Learned estimates of DFT results for materials that may not exist (not calculations)

| compound | space group | functional | G [GPa] |
|---|---|---|---|
| CaThMo3O12 | P63/m | ML-r2SCAN | 25.0 |
| NbTi7Co24 | Pm-3m | ML-r2SCAN | 82 |
| Li4V3Co3Te2 | P21212 | ML-r2SCAN | 45.6 |
| Ir3Ge2 | P-3m1 | ML-r2SCAN+rVV10 | 92 |